Compound, Space group, System, Functional, Remark, Result
"P-6m2 MoP(0001) on P-4m2 Ga2AsP(100) [zincblende (110)], fit 3", -, -, ML-r2SCAN+rVV10 with HSE06 band edges, this method failed a lab check, ΦBn 1.07 eV
monoclinic AgIn3Sb2Se2, No. 6, -, ML-r2SCAN+rVV10, without LO-TO splitting, top zone-centre optical mode 197 cm-1
monoclinic MgAs3 (magnesium arsenide), No. 12, "(20-1) facet, from the bulk band edges", ML-DFT-r2SCAN, -, E_vac − E_VBM 4.24 eV
Ca6Y3Ge12Pt4Rh2, Pnnm, -, ML-DFT-r2SCAN, -, electron-phonon resistivity at 300 K 57 micro-ohm cm
strontium hafnate/lanthanum scandate heterojunction on SrTiO3(001), -, -, an ML model of a dielectric-dependent hybrid+SOC, this method failed a lab check, band offset VBM(SrHfO3) − VBM(LaScO3) -0.54 eV
monoclinic BaFeF5 (barium iron fluoride), No. 14, "barium–iron anti-site defect pair, charge: 0", ML-r2SCAN+U, -, formation energy of a close antisite pair 3.38 eV
orthorhombic Zr4NiN2 (zirconium nickel nitride), No. 63, (100) facet, ML-DFT-r2SCAN, -, electron work function 3.24 eV
monoclinic CaLaTa2O3N3(111), No. 6, -, ML-DFT-r2SCAN, -, E_vac − E_VBM 4.87 eV
tetragonal EuRhSb3 (europium rhodium antimonide), No. 107, (100) facet, ML-DFT-r2SCAN, -, electron work function 4.10 eV
Pnma SrZnO2(101) on I4/mmm Ca4Bi2O(001), -, -, ML-r2SCAN+rVV10, this method failed a lab check, work of separation (WoS) 1.13 J/m2
monoclinic strontium uranate (SrUO4), No. 14, -, ML-DFT-HSE06, -, εs 13.7
triclinic Sb10H24CdCl2N4S2, No. 2, -, ML-r2SCAN+rVV10, -, bulk elastic modulus 14.6 GPa
orthorhombic SrTiGa3 intermetallic, No. 63, "gallium–titanium anti-site defect pair, charge: 0", ML-DFT-r2SCAN, -, formation energy of a close antisite pair 1.69 eV
triclinic C18H26MgN8O10S2, No. 2, -, ML-r2SCAN+rVV10, -, bulk elastic modulus 19.5 GPa
"Fm-3m LuS(100) on R-3m CuCrO2(1-102), fit 2", -, -, ML-r2SCAN+rVV10, this method failed a lab check, work of separation (WoS) 1.68 J/m2
cubic ordered InAs0.125P0.875, No. 216, P vacancy (V_P), ML-DFT-HSE06, further charges may be stable, (0/-) charge transition level above the VBM 1.06 eV
triclinic Sn2H3CPO3Br2, No. 2, -, ML-r2SCAN+rVV10, -, electron effective mass 1.19 m_e
amorphous Se0.6Ga0.2As0.16S0.04, -, -, ML-r2SCAN+rVV10, a learned potential made the glass, formation energy relative to the pure elements -0.29 eV/atom
monoclinic ordered AgInTe0.5Se1.5, No. 5, "N substitutional on Se (N_Se), in the growth environment that most promotes this defect", ML-r2SCAN+rVV10 with HSE06 band edges, further charges may be stable, formation energy with the Fermi level at midgap 3.28 eV
tetragonal ordered In0.5Al0.5P, No. 115, "neutral P vacancy (V_P), P-rich regime", ML-DFT-r2SCAN, -, defect formation energy 3.73 eV
InAsSb (Sb fraction 0.25)/ZnSeTe (Te fraction 0.1875) heterojunction on GaAs(001), -, -, ML-HSE06+SOC, this method failed a lab check, band offset CBM(ZnSe0.8125Te0.1875) − CBM(InAs0.75Sb0.25) 0.77 eV
Ca4N3, R-3m, -, ML-r2SCAN+rVV10, -, plasma frequency 1.47 eV
CdTe/Zn0.0625Cd0.9375Te on InAs(110), -, -, ML-HSE06+SOC, this method failed a lab check, band offset CBM(Zn0.0625Cd0.9375Te) − CBM(CdTe) 0.03 eV
orthorhombic Sc3Ga5 intermetallic, No. 63, (111) facet, ML-RPBE, -, ΔE_ads(COOH) at the RPBE level -1.29 eV